Output of a DFT surrogate for materials that may not exist (not calculations).

Zr3Ni4Sb2As2 (I-42m) was studied in ML-DFT-r2SCAN, where its total intensity of the IR-active modes equals 2583 km/mol.
Within ML-DFT-r2SCAN, ZnTeO4 (Fdd2) is found to have a total intensity of the IR-active modes of 3837 km/mol.
SrMo4O8(PO4)2 (I-42m) was studied in ML-r²SCAN+U, where its total intensity of the IR-active modes equals 18559 km/mol.
Within ML-DFT-r2SCAN, SmRhO3 (Pmn21) is found to have a total intensity of the IR-active modes of 3396 km/mol.
Sr2ScSbO6 (R-3) was studied in ML-DFT-r2SCAN, where its total intensity of the IR-active modes equals 8819 km/mol.
Within ML-DFT-r2SCAN, ErWN3 (Cm) is found to have a total intensity of the IR-active modes of 8811 km/mol.
Within ML-DFT-r2SCAN, Cs2Ca2FeH8 (Pbam) is found to have a total intensity of the IR-active modes of 13908 km/mol.
Within ML-r²SCAN+rVV10 and r²SCAN, AuPSe4 (C2/c) is found to have a total intensity of the IR-active modes of 991 km/mol.
Cs2Se3 (Cmc2_1) was studied in ML-r²SCAN+rVV10 and r²SCAN, where its total intensity of the IR-active modes equals 350 km/mol.
C6H21BN3P (Cc) was studied in ML-r²SCAN+rVV10 and r²SCAN, where its total intensity of the IR-active modes equals 4417 km/mol.
Ba8Fe7MoRu7F49 (Imma) was studied in ML-r²SCAN+U and HSE06, where its total intensity of the IR-active modes equals 14433 km/mol.
Within ML-r²SCAN+U and HSE06, Ni2Ti3O8 (P63mc) is found to have a total intensity of the IR-active modes of 16333 km/mol.
BaMg3O4 (Pmmm) was studied in ML-DFT-r2SCAN, where its total intensity of the IR-active modes equals 4968 km/mol.
LiSn(SO4)F (P-1) was studied in ML-r²SCAN+U and HSE06, where its total intensity of the IR-active modes equals 5569 km/mol.
SrTi(TaO4)2 (C2/c) was studied in ML-DFT-r2SCAN, where its total intensity of the IR-active modes equals 16470 km/mol.
Mg3TeO6 (R-3) was studied in ML-DFT-r2SCAN, where its total intensity of the IR-active modes equals 5997 km/mol.
Within ML-r²SCAN+U and HSE06, Sn10Mo2W3F40 (Immm) is found to have a total intensity of the IR-active modes of 16597 km/mol.
Within ML-r²SCAN+rVV10 and r²SCAN, SrMg4S5 (C2/m) is found to have a total intensity of the IR-active modes of 5285 km/mol.
Sb2Se5 (Fdd2) was studied in ML-r²SCAN+rVV10 and r²SCAN, where its total intensity of the IR-active modes equals 926 km/mol.
Within ML-DFT-r2SCAN, Rb2ZrSe3 (C2/c) is found to have a total intensity of the IR-active modes of 1277 km/mol.
Within ML-r²SCAN+rVV10 and r²SCAN, TlYS2 (R-3m) is found to have a total intensity of the IR-active modes of 2124 km/mol.
Rb3Fe2F9 (P6_3/mmc) was studied in ML-r²SCAN+U and HSE06, where its total intensity of the IR-active modes equals 2747 km/mol.
RbGeNbO5 (P21/c) was studied in ML-DFT-r2SCAN, where its total intensity of the IR-active modes equals 9264 km/mol.
Within ML-DFT-r2SCAN, YSnAsO6 (P2/c) is found to have a total intensity of the IR-active modes of 7006 km/mol.